{"compound": "ZrCoSb", "space_group": "P-62m", "method": "ML-r2SCAN, quasi-harmonic to first order", "r²SCAN orientation-averaged coefficient of linear thermal expansion at room temperature [ppm/K]": 10.7}
{"compound": "AgNbO3/KNbO3 grown on PrScO3(001)", "method": "an ML model of a dielectric-dependent hybrid + spin-orbit coupling", "remark": "this method failed a lab check", "conduction-band offset (KNbO3 minus AgNbO3) [eV]": 0.01}
{"compound": "amorphous Si–Zn–W–O (19.2 at.% Si, 8.9 at.% Zn, 6.2 at.% W and 65.8 at.% O)", "method": "ML-r2SCAN+rVV10", "remark": "a learned potential made the glass", "E_form [eV/atom]": -2.52}
{"compound": "Bi(0001)/Bi2O3(−101) interface", "method": "ML-r2SCAN+rVV10 with HSE06 band edges", "barrier height Φ_Bn [eV]": 1.67}
{"compound": "niobium monosulfide", "space_group": "Cmcm, no. 63", "method": "ML-PBEsol + spin-orbit coupling", "electron-phonon resistivity at 300 K [uOhm cm]": 43.2}
{"compound": "cubic PbTe(100) on a tetragonal ZnGeAs2(100) substrate", "method": "ML-r2SCAN+rVV10 with HSE06 band edges", "valence-band offset (PbTe minus ZnGeAs2) [eV]": -0.25}
{"compound": "Au(001)/CaMoO4(001) interface", "method": "ML-r2SCAN+rVV10 with HSE06 band edges", "barrier height Φ_Bn [eV]": 1.03}
{"compound": "monolayer Bi2Se3 in contact with Zr(0001)", "method": "ML-r2SCAN+rVV10", "unrelaxed work of adhesion [J/m2]": 5.38}
{"compound": "CoMnIO6", "space_group": "P-31c", "method": "ML-r2SCAN", "hole effective mass [m_0]": 11.5}
{"compound": "indium sulfide", "space_group": "R-3m, no. 166", "system": "(10-11) facet, from the bulk band edges", "method": "ML-HSE06", "ionisation energy [eV]": 6.91}
{"compound": "Ge15Te38Se25S22 glass (at.%)", "method": "ML-r2SCAN+rVV10", "remark": "a learned potential made the glass", "E_form [eV/atom]": -0.05}
{"compound": "Ag2GaAlO4", "space_group": "Pm", "method": "ML-r2SCAN", "ε_inf": 5.09}
{"compound": "MgHfO2", "space_group": "Fd-3m, no. 227", "system": "(1 0 0) facet", "method": "ML-r2SCAN", "vacuum work function [eV]": 2.51}
{"compound": "zinc germanium nitride", "space_group": "I-42d, no. 122", "system": "N-site C", "method": "ML-r2SCAN with HSE06 band edges", "remark": "further charges may be stable", "ε(+/0) − E_v [eV]": 0.22}
{"compound": "Tl2In2SeS3", "space_group": "Fmm2", "system": "interstitial In, in the growth that favours it most", "method": "ML-r2SCAN+rVV10 with HSE06 band edges", "remark": "further charges may be stable", "defect formation energy E^f for a mid-gap Fermi level [eV]": 1.42}
{"compound": "glassy Fe75Si5B20 (at.%)", "method": "ML-r2SCAN", "remark": "a learned potential made the glass; the modulus is about 15% above a fully relaxed glass's", "elastic modulus [GPa]": 178}
{"compound": "ZrAl3 contact to ZnTe(001)", "method": "ML-r2SCAN", "γ_int [J/m2]": 0.89}
{"compound": "Ba3BiBO3", "space_group": "P63/mmc, no. 194", "system": "bismuth–boron anti-site defect pair, charge: 0", "method": "ML-r2SCAN+rVV10", "close anti-site pair energy [eV]": 6.01}
{"compound": "PaW2O4F9", "space_group": "P-1", "method": "ML-r2SCAN+rVV10", "rigidity modulus [GPa]": 16.9}
{"compound": "amorphous SiO2/HfO2 stack with an oxide layer whose cations are 75% boron and 25% aluminum", "method": "ML-r2SCAN", "remark": "a learned potential made the glass; this method failed a lab check; the HfO2 is largely crystalline", "V_th shift [V]": -0.107}
{"compound": "V3Ge contact to AlN(0001)", "method": "ML-r2SCAN with HSE06 band edges", "remark": "this method failed a lab check", "barrier height Φ_Bn [eV]": 2.20}
{"compound": "In2Ga5As4P3", "space_group": "Cm", "system": "P on In's site", "method": "ML-r2SCAN with HSE06 band edges", "remark": "further charges may be stable", "ε(+/0) − E_v [eV]": 0.97}
{"compound": "Ag2ZnIn2S5", "space_group": "Cm, no. 8", "system": "(0 1 0) facet", "method": "an ML model of the study of adsorption in HSE06+D4 (starting from r2SCAN's structures)", "energy change on hydrogen adsorption using the HSE06 hybrid functional with Grimme's D4 dispersion [eV]": 0.52}
{"compound": "C2H8FN4O4P", "space_group": "Cc", "method": "ML-r2SCAN+rVV10", "conduction-band effective mass [m_0]": 7.3}
{"compound": "palmierite-type Sr3V2O8(0001) on a cubic Ge(111) substrate", "method": "ML-r2SCAN+rVV10", "remark": "this method failed a lab check", "interface separation energy [J/m2]": 0.56}
{"compound": "SrNiPt2Al4", "space_group": "R-3m, no. 166", "method": "ML-r2SCAN", "formation energy [eV/atom]": -0.84}
{"compound": "amorphous SiO2/HfO2 stack with an oxide layer whose cations are 50% tungsten and 50% ytterbium", "method": "ML-r2SCAN", "remark": "a learned potential made the glass; this method failed a lab check; the HfO2 is largely crystalline", "V_th shift [V]": -0.102}
{"compound": "amorphous Ti64Al27Ni9 oxide", "method": "ML-r2SCAN+rVV10", "remark": "a learned potential made the glass", "E_form [eV/atom]": -3.18}
{"compound": "BaAg3Sn2", "space_group": "C2/m, no. 12", "method": "ML-r2SCAN", "Drude plasma energy ħΩ_p [eV]": 3.60}
{"compound": "LiMnCu3W12C2Cl40", "space_group": "Pccm", "method": "ML-r2SCAN+U", "hole effective mass [m_0]": 10.5}
{"compound": "body-centered tetragonal In(101) on perovskite YCrO3(100)", "method": "ML-r2SCAN+rVV10 with HSE06 band edges", "remark": "this method failed a lab check", "barrier height Φ_Bn [eV]": 1.75}
{"compound": "antimony tetroxide", "space_group": "C2, no. 5", "system": "(0 1 0) facet", "method": "ML-r2SCAN", "γ_surf [J/m2]": 0.77}